The following values are all machine-learning estimates of the named functional's results, rather than calculations or measurements. Some random noise has been added.

Checked the estimated r2SCAN meta-GGA interfacial segregation energy (energy at the preferred interface site, taking the semiconductor interior as zero) for the Sb-on-Si substitution located at the Si(001)/a-SiO2 boundary (remark: an idealized interface; a learned potential made the glass) and got -0.1 eV.
Density functional theory with estimated r2SCAN meta-GGA puts the segregation energy (dopant energy at the best interface site minus that inside the semiconductor) for a single N interstitial where YPd3 meets Si(001) (remark: an idealized interface) at -2.84 eV.
Based on estimated r2SCAN meta-GGA, the bulk-to-interface segregation energy for As at a site normally held by Si at the interface between Sc3Si5 and Si(001) (remark: an idealized interface) is estimated at -0.92 eV.
Modelling an extra Nb atom between lattice sites at the interface of Si(001) with an overlayer of ZrOs (relaxed from COD 1523503) (remark: an idealized interface) with estimated r2SCAN meta-GGA, one finds that the bulk-to-interface transfer energy (dopant energy at the best interface site minus that in the semiconductor) is -2.2 eV.
The estimated r2SCAN meta-GGA prediction for the segregation energy (minimum dopant energy over interface sites minus its energy within the semiconductor) of substitutional Te placed at the HfGe (FeB type)-on-Si(110) interface (remark: an idealized interface) is about -3.0 eV.
Modelling the RhIn/Si(001) interface with Sb at a site normally held by Si (remark: an idealized interface) with estimated r2SCAN meta-GGA, one finds that the segregation energy per dopant atom is -1.1 eV.
We consider the TaNi2/Si(111) interface with an interstitial Pt atom (remark: an idealized interface), for which the estimated r2SCAN meta-GGA interface segregation energy (referenced to the dopant inside the semiconductor, negative if the best interface site attracts it) is -1.87 eV.
Going by estimated r2SCAN meta-GGA, the interface segregation energy (lowest-energy interface site minus semiconductor bulk site) for the WC (WC type)/Si(001) interface with an interstitial Pd atom (remark: an idealized interface) should be -1.6 eV.
According to estimated r2SCAN meta-GGA, the best-site segregation energy for the La (fcc)/SiGe(110) interface with P substituting for Si (remark: an idealized interface) equals about -1.99 eV.
